Crystal  Space group  System  Method  Surface energy σ [J/m^2]
Nb5Rh4 (121)  Pnma  -  ML-PBEsol  2.5
LaAg2Al3 (11-21)  P6/mmm  -  ML-r²SCAN  1.1
Li2MgNpSe4  P2/m  (001) surface  ML-r²SCAN  0.4
AgPdI3 (10-14)  R-3c  -  ML-r2SCAN+U  0.2
HfZrC (101)  C2/m  -  ML-PBEsol  2.0
CaLaNiN2 (110)  I4mm  -  ML-r²SCAN  0.8
BeGa2Te2 (010)  Pnna  -  ML-r²SCAN  0.3
NaZnVO4  Cmcm  (100) surface  ML-r²SCAN  0.6
CaMnTiN3 (11-2)  Cm  -  ML-r²SCAN  1.2
MgTa2Pd9 (110)  P4/mmm  -  ML-r²SCAN  1.9
ordered Hf1.5Zr0.5InC (11-20)  P3m1  -  ML-r²SCAN  2.1
WOF4  I4  (123) surface  ML-r²SCAN  0.1